Surrogate-model predictions

crystal & space group & case & functional & remark & result \\
\hline
rock-salt MgO & - & interstitial Cu atom adjacent to S on the O sublattice & estimated HSE06 & - & binding energy (positive if they attract) (S_O(0) + Cu_i(+2) → S_O–Cu_i(+2)) 0.42 eV \\
anatase TiO2 & - & substitutional Re on the Ti site adjacent to the N_O substitutional defect & ML-predicted HSE06 & - & energy released by the reaction N_O(-1) + Re_Ti(+3) → N_O–Re_Ti(+2) 0.9 eV \\
sinoite (Si2N2O) & - & single Ni interstitial paired with O occupying one N site at nearest-neighbour distance & surrogate HSE06 & - & binding energy (positive if they attract) (O_N(-1) + Ni_i(0) → O_N–Ni_i(-1)) 1.34 eV \\
monoclinic ZrO2 & P21/c & nearest-neighbor pair of a Mg atom occupying a Zr site and In replacing a Zr atom & surrogate HSE06 & - & binding energy of the complex formed via In_Zr(-1) + Mg_Zr(0) → In_Zr–Mg_Zr(-1) 0.47 eV \\
α-Al2O3 & - & H at an interstitial site as a nearest neighbour of Fe at a site normally held by Al & ML-estimated HSE06 & shallow levels aren't counted & CBM-referenced depth of ε(0/-2) 2.19 eV \\
α-quartz SiO2 & - & Ca on Si's site next to Sb on Si's site & estimated HSE06 & - & binding energy (Fermi level at the valence band's top) 0.05 eV \\
C & Fd-3m & complex of B on the C site and substitutional Si on the C sublattice & ML-HSE06 & - & complex binding energy for total charge +1 0.58 eV \\
rutile GeO2 & P42/mnm & F substituting for O as a nearest neighbour of substitutional Na on the Ge site & estimated HSE06 & shallow levels aren't counted & transition level above valence band (+2/+1) 0.08 eV \\
wurtzite GaN & - & Sc on Ga's site next to Sr on Ga's site & surrogate HSE06 & - & energy released by the reaction Sc_Ga(0) + Sr_Ga(+1) → Sc_Ga–Sr_Ga(+1) 0.1 eV \\
4H-SiC & P6$_{3}$mc & defect pair of a vanadium atom occupying a Si lattice site and a vanadium atom occupying a Si lattice site & ML-DFT-HSE06 & - & association energy (> 0 is attractive) for vanadium$_{Si}^{-1}$ + vanadium$_{Si}^{-1}$ → (vanadium$_{Si}$–vanadium$_{Si}$)$^{-2}$ -0.22 eV \\
germanium & - & P on Ge's site next to S on Ge's site & ML-predicted HSE06 & - & binding energy (attraction positive) for P_Ge(+1) + S_Ge(0) → P_Ge–S_Ge(+1) 0.92 eV \\
wurtzite AlN & P63mc & single In atom replacing Al adjacent to an extra Fe atom between lattice sites & ML-HSE06 & - & binding energy (positive if they attract) (In_Al(0) + Fe_i(+2) → In_Al–Fe_i(+2)) 0.09 eV \\
wurtzite ZnO & - & nearest-neighbour pair of an interstitial Ni atom and the O vacancy & ML-HSE06 & - & complex binding energy with E_F at the conduction band's bottom 0.53 eV \\
monoclinic HfO2 & - & C_Hf substitution next to calcium at a hafnium site & ML-HSE06 & - & binding energy associated with C_Hf(0) + Ca_Hf(0) → C_Hf–Ca_Hf(0) 1.67 eV \\
c-BN & - & F on N's site next to Na on B's site & estimated HSE06 & - & binding energy (positive if they attract) (between neutral defects) 9.02 eV \\
zinc-blende AlAs & - & Si_i in the 0 charge state & ML-estimated r2SCAN & - & hopping barrier for long-range diffusion 0.87 eV \\